Formula & Space group & Case & Functional & Remark & Result \\
\hline
Ge$_{6}$S$_{7}$ & Cmcm, No. 63 & vacancy-mediated sulfur self-diffusion, ion charge: -2, path: the easiest & ML-HSE06 on a learned potential's paths & - & migration barrier 0.80 eV \\
Ir(111) on Nb2C(01−12) (anti-CdI2 structure) & - & - & ML-r²SCAN+rVV10 & this method failed a lab check & work of separation 4.49 J/m² \\
In$_{2}$AlAs$_{3}$ & I-4m2, No. 119 & - & ML-r²SCAN+rVV10 & without LO-TO splitting & top optical phonon 355 cm-1 \\
film of Rh(111) on tetragonal zirconia-type ZrO$_{2}$(001) & - & - & ML-r²SCAN+rVV10 with HSE06 band edges & - & electron barrier 1.78 eV \\
amorphous SiO$_{2}$/HfO$_{2}$ with a mixed-oxide dipole layer (75% Sn, 25% Ba) & - & - & ML-r2SCAN & a learned potential made the glass; this method failed a lab check; the HfO2 is largely crystalline & threshold shift -0.442 V \\
ScNb2Tc2 & R-3m & - & ML-r2SCAN & - & energy of formation -0.28 eV/atom \\
melt-quenched amorphous Si$_{0.63}$Mg$_{0.27}$Ta$_{0.1}$O$_{0.66}$N$_{0.75}$ & - & - & ML-r²SCAN with HSE06's shift & a learned potential made the glass; this method failed a lab check & estimated Tauc gap 4.12 eV \\
melt-quenched amorphous Nb$_{2}$O$_{5}$-PbO-ZrO$_{2}$ (31 mol% PbO and 28.2 mol% ZrO$_{2}$, balance Nb$_{2}$O$_{5}$) & - & - & ML-r²SCAN with HSE06's shift & a learned potential made the glass; this method failed a lab check & estimated Tauc gap 3.99 eV \\